1. Sc2Se5O13 in P-1, (001) surface, from the bulk band edges: ML-HSE06 ionization potential 6.87 eV
2. GaIn3TeSe3(10-11) in R3m: ML-r²SCAN+rVV10 ionization potential 5.40 eV
3. La4B8S9O3 in C2/m: ML-HSE06 electronic permittivity 5.69
4. YMnSbS4 in Imma: ML-r2SCAN mean electron mass 0.55 electron masses
5. AcSi6(221) in Pm-3m: ML-r2SCAN surface energy 0.60 J/m²
6. As14Ge45Se41 glass: ML-r2SCAN (remark: a learned potential made the glass) static dielectric constant 18.7
7. VNi3/AlN(0001) interface: ML-r²SCAN with HSE06 band edges (remark: this method failed a lab check) electron barrier 2.95 eV
8. Zr in P63/mmc, dilute Si solute: ML-r2SCAN heat of solution from its element -0.98 eV
9. wurtz-stannite Cu2CdSiS4(010)/SnSe(100) (Pnma) heterojunction: ML-r²SCAN+rVV10 with HSE06 band edges valence offset (film less substrate) -0.97 eV
10. Ga7MnAg8O16 in C2/m: ML-r2SCAN predicted band gap 0.42 eV
11. Si0.34Al0.29P0.21Ge0.16O1.96 glass: ML-r2SCAN (remark: a learned potential made the glass) static dielectric constant 4.83
12. Hg in I4/mmm, dilute-limit Si incorporation: ML-r2SCAN heat of solution from its element 1.06 eV
13. V4Zr2C3S3 in C2/c: ML-r2SCAN energy of formation -1.07 eV per atom
14. Ti10Zr3Hf2N15 in Immm: ML-r2SCAN predicted band gap 0.00 eV
15. Sr5Ge2 in I-4m2: ML-r²SCAN+rVV10 energy of formation -0.50 eV per atom
16. HfYOxNy glass (Hf:Y = 94:6, O:N = 73:27): ML-r²SCAN with HSE06's shift (remark: a learned potential made the glass; this method failed a lab check) predicted Tauc gap 3.72 eV